AlBa2Bi3GeNb (space group R3m, No. 160) by ML-r²SCAN+rVV10 => atomization energy per atom 3.82 eV atom⁻¹
Ga4O8Pt (space group C2/m, No. 12) by ML-r²SCAN => atomization energy per atom 4.79 eV atom⁻¹
Au2Ni2Sc3Sn3 (space group P3m1, No. 156) by ML-r²SCAN => atomization energy per atom 4.50 eV atom⁻¹
AuCuPdS5 (space group P2/c, No. 13) by ML-r²SCAN => atomization energy per atom 3.44 eV atom⁻¹
CaHg2KSb2 (space group Pm, No. 6) by ML-r²SCAN => atomization energy per atom 2.13 eV atom⁻¹
Ge4LaTi3Y (space group P-42m, No. 111) by ML-r²SCAN => atomization energy per atom 4.91 eV atom⁻¹
BCsCuI2Te2 (space group P21, No. 4) by ML-r²SCAN+rVV10 => atomization energy per atom 3.17 eV atom⁻¹
Al2GeO5 (space group C2/c) by ML-r²SCAN => atomization energy per atom 5.89 eV atom⁻¹
NbTa6 (space group R-3, No. 148) by ML-r²SCAN => atomization energy per atom 7.74 eV atom⁻¹
In5Mn2Zr4 (space group P2/m, No. 10) by ML-r²SCAN => atomization energy per atom 4.00 eV atom⁻¹
AlCl3 (space group C2/m) by ML-r²SCAN+rVV10 => atomization energy per atom 3.80 eV atom⁻¹
RbBaCl3 (space group R3c) by ML-r²SCAN+rVV10 => atomization energy per atom 4.05 eV atom⁻¹
AgBa2In3Ir4 (space group Cm, No. 8) by ML-r²SCAN => atomization energy per atom 4.54 eV atom⁻¹
AlCaIn2 (space group P4/mmm, No. 123) by ML-r²SCAN+rVV10 => atomization energy per atom 3.10 eV atom⁻¹
Gd4Nb3O24Rb6Ta3 (space group Pm, No. 6) by ML-r²SCAN => atomization energy per atom 6.35 eV atom⁻¹
BaF8HgZn2 (space group P-1, No. 2) by ML-r²SCAN => atomization energy per atom 3.70 eV atom⁻¹
Cs2LuO12Pu3 (space group P-1, No. 2) by ML-r²SCAN => atomization energy per atom 5.51 eV atom⁻¹
Sn4Ge2TeZnS6 (space group P1) by ML-r²SCAN+rVV10 => atomization energy per atom 3.56 eV atom⁻¹
Cu2ScTi (space group Pbam, No. 55) by ML-r²SCAN => atomization energy per atom 4.31 eV atom⁻¹
AgBaMg11 (space group C2/m, No. 12) by ML-r²SCAN => atomization energy per atom 1.84 eV atom⁻¹
BiP5RuTaZr2 (space group Cm, No. 8) by ML-r²SCAN => atomization energy per atom 5.28 eV atom⁻¹
Ga3Sn8 (space group C2/m, No. 12) by ML-r²SCAN => atomization energy per atom 2.98 eV atom⁻¹
As4Fe15Nb (space group P4/mmm, No. 123) by ML-r²SCAN => atomization energy per atom 4.43 eV atom⁻¹
Hf3Ru4P4 (space group Immm) by ML-r²SCAN => atomization energy per atom 6.25 eV atom⁻¹
KH3Se2O8 (space group P21/c) by ML-r²SCAN => atomization energy per atom 3.55 eV atom⁻¹
IrMnO6Zn2 (space group R3, No. 146) by ML-r²SCAN => atomization energy per atom 4.48 eV atom⁻¹
Tl4GaTiO4F4 (space group Cmmm) by ML-r²SCAN+rVV10 => atomization energy per atom 4.50 eV atom⁻¹
Cr3O8Tc (space group P-3m1, No. 164) by ML-r²SCAN => atomization energy per atom 5.33 eV atom⁻¹
K2GaAlSe4 (space group Fmm2) by ML-r²SCAN => atomization energy per atom 3.47 eV atom⁻¹
As2Mn2SbTa2 (space group I422, No. 97) by ML-r²SCAN => atomization energy per atom 4.66 eV atom⁻¹
C15H17Cl3FSe (space group P-1, No. 2) by ML-r²SCAN+rVV10 => atomization energy per atom 4.58 eV atom⁻¹
HfN6Zr4 (space group Pca21, No. 29) by ML-r²SCAN => atomization energy per atom 7.15 eV atom⁻¹